Wherever a method is named below, the value is a machine-learned estimate of what it would give, not a calculation or measurement. Some random noise has been added.

The binding energy (positive if they attract) (between neutral defects) for a Na–Nb defect pair (Na_In–Nbᵢ) in CuAu-I ordered In₀.₅Ga₀.₅As (ordered alloy phase), according to estimated hybrid DFT (HSE06), is about 2.56 eV.
If estimated hybrid DFT (HSE06) is used for the ruthenium interstitial bound to the Zn2V cluster in diamond-cubic Ge (remark: all defects neutral), the resulting interstitial trapping energy is 2.21 eV.
According to estimated r²SCAN+rVV10, the relaxed work of separation for Pd(001)/Sr-terminated SrSnO3(010) with 1.2e15 fluorine atoms per square centimetre between film and substrate (remark: this method failed a lab check: a work of adhesion's change between two substrates) equals 1.7 J/m2.
Using estimated hybrid DFT (HSE06), we find that the binding energy (positive if they attract) (between neutral defects) for a Zr–Co defect pair (Zr_{Ga}–Coᵢ) in zinc-blende gallium phosphide is 1.20 eV.
Question: For the vacancy-dopant cluster GaSb2V in germanium, what is the full dissociation energy (cost of separating the cluster into a vacancy and individual dopants, all neutral) in estimated hybrid DFT (HSE06)? Answer: about 3.57 eV.
Evaluating the E_bind (neutral pair from neutral constituents, positive if bound) for a sodium–arsenic defect pair (NaW–AsSe) in 2H-tungsten diselenide (P6_3/mmc, No. 194) with estimated hybrid DFT (HSE06) gives 0.16 eV.
Going by estimated DFT (r2SCAN), the work of separation after relaxation for the In(101)/TiN(110) interface with oxygen at 11.2 atoms per nm² (remark: not checked against measurements) should be about 1.3 J/m2.
Density functional theory with estimated hybrid DFT (HSE06) puts the binding energy (positive if they attract) (between neutral defects) for the Sc-H pair (Sc_i–H_F) in cubic calcium fluoride at 3.5 eV.
[estimated hybrid DFT (HSE06)] The binding energy (positive if they attract) (between neutral defects) for a Ni–Mn defect pair (Ni(i)–Mn(i)) in tetragonal strontium titanium oxide is 0.99 eV.
Turning to an extra vanadium atom between lattice sites at the buried interface of YSi (CrB type)-covered Ge(110) (remark: an idealized interface), the estimated DFT (r2SCAN) minimum segregation energy (interface minus semiconductor interior, at the most favourable site) amounts to -2.8 eV.
Next is the F_i defect sitting between the ZrSi2 (C49) film and the Si(110) surface (remark: an idealized interface), where estimated DFT (r2SCAN) puts the best-site segregation energy (interface minus semiconductor interior) at -1.7 eV.
For the W(110)/ZrN(001) interface after the addition of 6.0 atoms of carbon per square nanometre (remark: this method has passed no lab check, and failed one on pairs that react), the relaxed work of separation (cost per unit area of detaching the film, with the impurity on the more favourable face) at the estimated r²SCAN+rVV10 level of theory is 3.54 J/m2.
For the best-site segregation energy of the In/Si(110) heterointerface hosting gallium on a host lattice site (remark: an idealized interface), estimated DFT (r2SCAN) yields -1.0 eV.
The estimated DFT (r2SCAN) functional places the film-substrate work of separation (including relaxation, with the impurity remaining on the surface where it is more stable) for Bi(0001) in contact with W-terminated WC(0001) across an interface containing 1.71 ML of chlorine (remark: not checked against measurements) at 0.08 J/m2.
The estimated r²SCAN+rVV10 interfacial work of separation (both surfaces relaxed, impurity retained by the one that binds it more strongly) for the Ta(110)/BeO(11-20) interface after the addition of 5.7e14 hydrogen atoms per square centimetre (remark: this method failed a lab check: a work of adhesion's change between two substrates) is 0.81 J/m2.
Question: For silicon substituting for Ge at the Ge(111) face beneath a layer of Ni3Ge (remark: an idealized interface), what is the interfacial segregation energy (energy at the preferred interface site, taking the semiconductor interior as zero) in estimated DFT (r2SCAN)? Answer: -0.1 eV.
For the P_Ge substitutional defect at the plane of contact between VSi2 (CrSi2 type) and Ge(111) (remark: an idealized interface), we find the estimated DFT (r2SCAN) bulk-to-interface transfer energy (dopant energy at the best interface site minus that in the semiconductor) to be about -0.94 eV.
This section concerns the Cu(111)/Pd2Si(0001) junction incorporating 9.7 boron atoms per square nanometre (remark: not checked against measurements), whose interfacial work of separation (both surfaces relaxed, impurity retained by the one that binds it more strongly) in estimated DFT (r2SCAN) is 2.8 J/m2.
